{"compound": "AmCl4", "space_group": "P-1, No. 2", "method": "ML-r2SCAN+rVV10", "effective mass of electrons [m₀]": 11.9}
{"compound": "FeTa5", "space_group": "I4/mcm", "system": "Fe and Ta on each other's sites, charge: 0", "method": "ML-r2SCAN", "formation energy of a pair of neighbouring anti-site defects [eV]": 0.69}
{"compound": "Al5As3Se3", "space_group": "Cm", "method": "ML-HSE06, on the structure from r2SCAN+rVV10", "optical dielectric constant ε_∞ calculated with HSE06": 6.72}
{"compound": "Pb3MgNb2O9", "space_group": "P-1", "method": "ML-r2SCAN", "estimated band gap [eV]": 2.88}